Rough figures, taken from calculations and perturbed at random

compound; system; functional; result
crystalline InGaZnO4, with Ga and Zn ordered in rows; interstitial He atom with charge 0; approximate r2SCAN; energy barrier for diffusion (excluding formation) (along [0 1 0]) 1.41 eV
3C-SiC; S_Si + V_Si complex in the 0 charge state, unpaired electrons: 2; approximate HSE06; long-range migration barrier (in all three dimensions) 4.24 eV
wurtzite AlN; In_Al with a neighbouring V_Al in the -3 charge state; approximate r2SCAN; migration barrier (within the (0 0 1) plane) 2.51 eV